amorphous As$_{17}$S$_{19}$Se$_{31}$Te$_{33}$ / ML-r²SCAN+rVV10 (remark: a learned potential made the glass) / volumetric mass density 4.57 g/cm³
Li10MgZn3Ga2P8 in I-42m / ML-r²SCAN / ion-clamped dielectric constant (r²SCAN) 7.85
largely disordered W3Ba on amorphous HfO2 / ML-r²SCAN (remark: a learned potential made the glass) / unrelaxed work of separation 2.84 J/m2
CeY$_2$Nb$_3$O$_{12}$ in C2/c, no. 15 / ML-r²SCAN / heat of formation -3.44 eV atom⁻¹
AlAsP (37.5% P)–InAlP (62.5% In) heterointerface on GaSb(110) / ML-HSE06 + SOC (remark: this method failed a lab check) / VBO (first layer − the second layer) 0.06 eV
Sn$_3$Mo deposited on ZrO$_2$ / ML-r²SCAN (remark: a learned potential made the glass; this method failed a lab check) / EWF 4.25 eV
AsIn(PO$_4$)$_2$ (10$\bar{1}$2) surface in P$\bar{3}$m1, no. 164, from the bulk band edges / ML-HSE06 / ionization energy 8.54 eV
SnHf deposited on Al$_2$O$_3$ / ML-r²SCAN (remark: a learned potential made the glass) / unrelaxed work of separation 1.03 J/m2
cadmium selenide in P6$_3$mc, no. 186, temperature: 300 / ML-r²SCAN+rVV10 / r2SCAN-BTE orientationally averaged lattice thermal conductivity at 300 K in the isotopically pure limit 5.3 W m-1 K-1
BaZrO$_3$–K$_{0.5}$Ag$_{0.5}$TaO$_3$ heterointerface on Ba$_{0.5}$Pb$_{0.5}$Zr$_{0.5}$Sn$_{0.5}$O$_3$(001) / an ML model of a dielectric-dependent hybrid + SOC (remark: this method failed a lab check) / CBO (second layer − the first layer) -1.32 eV
Sr$_3$Ca$_4$Ag in P4/mmm, no. 123 / ML-r²SCAN / bulk modulus B$_0$ 17.2 GPa
ZnInPSe in R3m, no. 160, Au$_{\mathrm{In}}$ center / ML-HSE06 (remark: further charges may be stable) / donor level (+/0) above E$_v$ 0.09 eV
Zn$_3$Co deposited on Al$_2$O$_3$ / ML-r²SCAN (remark: a learned potential made the glass; this method failed a lab check) / EWF 3.76 eV
BaGe2As2 in I4/mmm, neutral Ba vacancy, Ba-rich / ML-r²SCAN / formation enthalpy 3.64 eV
orthorhombic Ca$_2$Si(100) on top of cubic BP(110) / ML-r²SCAN+rVV10 with HSE06 band edges / VBO (film − the substrate) 1.01 eV
SrHfO$_3$–LaSc$_{0.75}$Lu$_{0.25}$O$_3$ heterointerface on SrHf$_{0.25}$Sn$_{0.75}$O$_3$(001) / an ML model of a dielectric-dependent hybrid + SOC (remark: this method failed a lab check) / VBO (first layer − the second layer) -0.76 eV
francium peroxide in Immm, no. 71, O$_{\mathrm{i}}$ center, optimal growth conditions for forming the defect / ML-r²SCAN with HSE06 band edges (remark: further charges may be stable) / E$_{form}$ (E$_F$ at midgap) 0.96 eV
LiSc$_4$Ga$_7$Ag$_{17}$B$_7$S$_{36}$ in P$\bar{1}$, no. 2 / ML-r²SCAN / total (electronic + ionic) dielectric constant 11.5
NiAlP in F-43m / ML-HSE06 / predicted band gap 0.00 eV
c-BN(100) on a cubic KMgF$_3$(100) substrate / ML-r²SCAN+rVV10 (remark: this method failed a lab check) / separation work 1.25 J/m2
junction between BiSc0.5Al0.5O3 and Sr0.5Ca0.5Zr0.5Hf0.5O3 on SrSn0.75Ti0.25O3(001) / an ML model of a dielectric-dependent hybrid + SOC (remark: this method failed a lab check) / CBO (second layer − the first layer) 1.81 eV
SrCaSnO in Cmcm / ML-r²SCAN / predicted band gap 0.00 eV
Sr-terminated SrHfO$_3$(101)/Pt$_3$Sn(111) interface / ML-r²SCAN+rVV10 with HSE06 band edges / Schottky barrier to the conduction band 2.94 eV
amorphous Si54La35Ti11 oxide / an ML model of a learned potential / volumetric mass density 3.96 g/cm³